Rough figures, taken from calculations and perturbed at random.

The value we adopt for the approximate r2SCAN with HSE06 band edges Φ_Bp of 6H-SiC(000-1) with a Tm overlayer (remark: this method failed its lab check; 4f levels left out) is about 1.16 eV.
Result for the junction between Si and SiGe (Ge fraction 0.65625) (substrate: Ge(001)), approximate HSE06 with spin–orbit coupling level, band offset VBM(Si) − VBM(Si0.34375Ge0.65625): -0.3 eV.
We consider the H_i–H_i pair in hexagonal lanthanum(III) oxide, for which the approximate PBE0 complex binding energy (> 0 is attractive) for H_i⁻¹ + H_i⁻¹ ⇌ (H_i-H_i)⁻² is about -0.22 eV.
Checked the approximate r2SCAN+rVV10 unrelaxed work of separation W_sep for 1L SnO in contact with HfN(100) and got 1.2 J m-2.
Note on Si in place of Al, Ga or In at the interface of In0.5Al0.5P on In0.5Ga0.5P(001) (1.55×10¹⁴ per cm²): E_rel (Ga site, In0.5Ga0.5P interior, main interface site = 0) with approximate DFT (r2SCAN) is about 0.3 eV.
For a system consisting of the crystalline Cu3Ir/HfO2 interface (remark: a learned potential made the glass), the approximate DFT (r2SCAN) unrelaxed work of separation is 1.40 J m-2.
For a vertical MoSTe/MoTeSe heterostructure of monolayers, approximate r2SCAN+rVV10 with HSE06 band edges gives the band offset CBM(MoSTe) − CBM(MoTeSe) as about 1.0 eV.
At the approximate DFT (r2SCAN) level, the unrelaxed work of separation for crystalline W3ZrC4 on amorphous ZrO2 with 4.5 O/nm² between them (remark: a learned potential made the glass) is about 2.75 J m-2.
The table lists the approximate hybrid DFT (HSE06) interfacial segregation energy relative to bulk In0.5Ga0.5P for boron incorporated on aluminum, gallium or indium sites at the interface between In0.5Al0.5P and the In0.5Ga0.5P(001) substrate (1.55 x 10^14 cm^-2) as about 0.00 eV.
Modelling 1L arsenene in contact with Al(100) with approximate r2SCAN+rVV10, one finds that the unrelaxed work of separation W_sep is 0.57 J m-2.
Q: What is the approximate DFT (r2SCAN) energy barrier for three-dimensional migration for H hopping between interstitial positions in bcc molybdenum? A: 0.05 eV.
The approximate r2SCAN+rVV10 with HSE06 band edges value of the band offset CBM(ScF3) − CBM(SiO2) for a film of cubic ScF3(110) on SiO2(100) [P41212] is about -0.9 eV.
Using approximate hybrid DFT (HSE06), we find that the complex binding energy (> 0 is attractive) for neutral pair from neutral constituents for the H_i–H_i pair in tetragonal strontium titanium oxide (remark: sensitive to the host's soft mode; the perfect host can distort, which the reference lacks) is -0.3 eV.
If approximate PBE0 is used for the Ca_Al–Zr_Al pair in alpha-aluminium oxide, the resulting complex binding energy (> 0 is attractive) for Ca_Al⁻¹ + Zr_Al⁺¹ ⇌ (Ca_Al-Zr_Al)⁰ is 0.40 eV.
For Sn replacing Al or In at the interface of In0.5Al0.5As grown on InP(001) (1.43 x 10^14 cm^-2), the solute energy relative to the main interface site (substituted for In, second atomic layer on the In0.5Al0.5As side) expected from approximate hybrid DFT (HSE06) is -0.01 eV.
